Machine-learning estimates, not calculations

With ML-predicted r2SCAN+rVV10, we obtain for Pnnm CuSe2(010) on Fm-3m Pd(111) an ideal work of separation (W<sub>sep</sub>) of 1.98 J/m2.
With ML-predicted r2SCAN+rVV10, we obtain for Pm-3m TiRe(110) on I4/mmm MoSi2(101) an ideal work of separation (W<sub>sep</sub>) of 4.92 J/m2.
Calculations on Fm-3m PbTe(100) on I4/mmm Ca4Sb2O(001) with ML-predicted r2SCAN+rVV10 yield an ideal work of separation (W<sub>sep</sub>) of 0.92 J/m2.
Calculations on cubic Cu<sub>3</sub>Au(100)/kesterite Cu<sub>2</sub>ZnSnS<sub>4</sub>(001) with ML-predicted r2SCAN+rVV10 (remark: this method failed a lab check: work of separation) yield an ideal work of separation (W<sub>sep</sub>) of 1.73 J/m2.
Calculations on cubic BaF<sub>2</sub>(111)/chalcopyrite CuBS<sub>2</sub>(103) with ML-predicted r2SCAN+rVV10 yield an ideal work of separation (W<sub>sep</sub>) of 0.41 J/m2.
Calculations on fcc Ni(110)/rhombohedral KPrS<sub>2</sub>(10-14) with ML-predicted r2SCAN+rVV10 (remark: this method failed a lab check: work of separation) yield an ideal work of separation (W<sub>sep</sub>) of 1.45 J/m2.
Calculations on hexagonal Pm(0001)/trigonal ZrTe<sub>2</sub>(0001) with ML-predicted r2SCAN+rVV10 yield an ideal work of separation (W<sub>sep</sub>) of 1.73 J/m2.
Calculations on fluorite ThO<sub>2</sub>(111)/orthorhombic OsAs<sub>2</sub>(010) with ML-predicted r2SCAN+rVV10 yield an ideal work of separation (W<sub>sep</sub>) of 0.64 J/m2.
With ML-predicted r2SCAN+rVV10, we obtain for anti-Ruddlesden–Popper Ca<sub>4</sub>Bi<sub>2</sub>O(001)/rhombohedral Sr<sub>2</sub>NI(0001) an ideal work of separation (W<sub>sep</sub>) of 0.23 J/m2.
Calculations on fcc Au(100)/L12 ScRh<sub>3</sub>(100) with ML-predicted r2SCAN+rVV10 yield an ideal work of separation (W<sub>sep</sub>) of 3.51 J/m2.
With ML-predicted r2SCAN+rVV10, we obtain for α-MoGe<sub>2</sub>(001)/rhombohedral GeTe(11-20) (remark: this method failed a lab check: work of separation) an ideal work of separation (W<sub>sep</sub>) of 1.86 J/m2.
With ML-predicted r2SCAN+rVV10, we obtain for P63/mmc Ti(10-10) on Im-3m Mo(100) an ideal work of separation (W<sub>sep</sub>) of 5.25 J/m2.
With ML-predicted r2SCAN+rVV10, we obtain for Ta(110)/ReB<sub>2</sub>(11−20) (remark: this method has passed no lab check, and failed one on pairs that react) a separation work of 5.77 J/m2.
With ML-predicted r2SCAN+rVV10, we obtain for hcp Os(10-10)/tetragonal BAsO<sub>4</sub>(100) (remark: this method failed a lab check: work of separation) an ideal work of separation (W<sub>sep</sub>) of 1.86 J/m2.
With ML-predicted r2SCAN+rVV10, we obtain for L10 NbIr(110)/B2 HoMg(100) an ideal work of separation (W<sub>sep</sub>) of 3.51 J/m2.
Calculations on bcc Ta(111)/pyrite-type CuS<sub>2</sub>(100) with ML-predicted r2SCAN+rVV10 yield an ideal work of separation (W<sub>sep</sub>) of 5.32 J/m2.
Calculations on orthorhombic Y<sub>3</sub>Ge<sub>5</sub>(010)/bcc Li(110) with ML-predicted r2SCAN+rVV10 yield an ideal work of separation (W<sub>sep</sub>) of 1.52 J/m2.
With ML-predicted r2SCAN+rVV10, we obtain for orthorhombic HfSi(210)/C15 YNi<sub>2</sub>(110) an ideal work of separation (W<sub>sep</sub>) of 3.4 J/m2.
Calculations on cubic Fe<sub>3</sub>O<sub>4</sub>(100)/cubic GaSb(100) with ML-predicted r2SCAN+rVV10 (remark: this method failed a lab check: work of separation) yield an ideal work of separation (W<sub>sep</sub>) of 1.24 J/m2.
Calculations on Fm-3m Co2FeGa(111) on P63/mmc Tl(10-11) with ML-predicted r2SCAN+rVV10 yield an ideal work of separation (W<sub>sep</sub>) of 2.3 J/m2.
With ML-predicted r2SCAN+rVV10, we obtain for fcc Pt(100)/HfO<sub>2</sub>(001) (Pbca) (remark: this method failed a lab check: work of separation) an ideal work of separation (W<sub>sep</sub>) of 1.57 J/m2.
Calculations on orthorhombic Cu<sub>3</sub>Sn(100)/tetragonal TiGa<sub>3</sub>(101) with ML-predicted r2SCAN+rVV10 yield an ideal work of separation (W<sub>sep</sub>) of 2.52 J/m2.
With ML-predicted r2SCAN+rVV10, we obtain for tetragonal FePt(001)/tetragonal MnAl(001) an ideal work of separation (W<sub>sep</sub>) of 6 J/m2.
With ML-predicted r2SCAN+rVV10, we obtain for cubic ZnS(110)/C-type Pr<sub>2</sub>O<sub>3</sub>(110) an ideal work of separation (W<sub>sep</sub>) of 1.37 J/m2.
With ML-predicted r2SCAN+rVV10, we obtain for rhombohedral Zr<sub>3</sub>O(10-11)/orthorhombic ScAlN<sub>2</sub>(010) [wurtzite (10-10)] (remark: this method failed a lab check: work of separation) an ideal work of separation (W<sub>sep</sub>) of 2.18 J/m2.
Calculations on tetragonal Mo<sub>5</sub>Si<sub>3</sub>(110)/cubic TmAu(100) with ML-predicted r2SCAN+rVV10 yield an ideal work of separation (W<sub>sep</sub>) of 3.35 J/m2.
With ML-predicted r2SCAN+rVV10, we obtain for I4/mcm W2B(211) on P4/nmm LaOCl(001) (remark: this method failed a lab check: work of separation) an ideal work of separation (W<sub>sep</sub>) of 0.71 J/m2.
With ML-predicted r2SCAN+rVV10, we obtain for Al(001)/Al<sub>2</sub>SiO<sub>5</sub>(001) (remark: this method failed a lab check: a work of adhesion's change between two substrates) a separation work of 0.84 J/m2.
With ML-predicted r2SCAN+rVV10, we obtain for CsCl-type TmTl(111)/hexagonal CdSe(0001)A (remark: this method failed a lab check: work of separation) an ideal work of separation (W<sub>sep</sub>) of 1.78 J/m2.
With ML-predicted r2SCAN+rVV10, we obtain for hexagonal Zr(10-10)/trigonal Hf<sub>2</sub>N<sub>2</sub>S(0001) (remark: this method failed a lab check: work of separation) an ideal work of separation (W<sub>sep</sub>) of 2.93 J/m2.
With ML-predicted r2SCAN+rVV10, we obtain for monoclinic CoGe(001)/bcc Li(100) an ideal work of separation (W<sub>sep</sub>) of 2.44 J/m2.
Calculations on cubic RuAl(100)/rhombohedral KLuS<sub>2</sub>(10-11) with ML-predicted r2SCAN+rVV10 (remark: this method failed a lab check: work of separation) yield an ideal work of separation (W<sub>sep</sub>) of 1.49 J/m2.